Mg2Ru5Cu4 in Pm, No. 6
functional: ML-DFT-r2SCAN
highest plasma frequency: 4.68 eV

K3UPu2S6 in C2/m, No. 12
functional: ML-r2SCAN+rVV10
highest plasma frequency: 0.34 eV

La13Fe3Ag2Sn9 in P31m, No. 157
functional: ML-DFT-r2SCAN
highest plasma frequency: 1.23 eV

Y2Rh2Pt in Immm, No. 71
functional: ML-DFT-r2SCAN
highest plasma frequency: 3.71 eV